# Output of a DFT surrogate for real and hypothetical materials

We ran ML-r²SCAN+rVV10 on Ba8SbAs3Br4 (P4/mbm) and found that its predicted band gap is 1.0 eV.
We ran ML-r2SCAN meta-GGA on Ti6InGa5 (Immm) and found that its predicted band gap is 0.0 eV.